Estimates, from a fitted model

Columns: ML-estimated Debye temperature Θ_D [K]; ML-estimated total thermal conductivity [W/(m K)]; ML-estimated melting point T_m [K]; ML-estimated average atomic volume [Å³]
Re₂YGeC [Cmcm]: 301 13 2111 15.75
C₁₀IN₄Cl₄O₂: 178 2.0 478 17.44
MnMg₂Sr₂As₂O₂: 299 2.5 1658 18.33
AlCeNi2P2Sn: 350 13 1495 17.22
TmAsPd: 258 2.3 1777 18.75
NdGe₂Au₂: 224 21 1361 19.79
GaO₆Ge₆: 362 3.2 1039 16.01
TlAgSm: 200 12 1249 24.1
Te₂Lu₂In: 169 10 1634 28.1
Rh₃.₆₃Re₁.₃₇Ga₃: 337 13 1612 13.96
InNSe₃: 173 1.6 753 23.7
RuSi₂: 600 17 1839 13.81
PrGe₁₂Ru₄: 353 3.0 1446 17.19
Cu₂NW₃: 344 17 1788 12.74
Y₀.₆Gd₀.₄: 201 8 1530 32.6
MnCo₂P₂: 494 10 1447 11.69
SrSnCo: 229 4.2 1313 25.1
BaAsIr: 210 5.1 1760 24.4
Mn₂.₆₆Rh₄.₇₅Ni₀.₂₅B₂: 369 14 1647 12.12
EuBiSe2O [P4/nmm]: 192 1.2 1359 23.2
RhNbCl₄: 199 2.2 798 22.8
Co₁.₁₁Fe₀.₈₉CrGa: 417 6.1 1431 12.04
ordered Ga₀.₂₅In₀.₇₅Sb: 217 6.2 825 32.6
Sn₂Mn₂Ce: 259 3.8 1433 22.2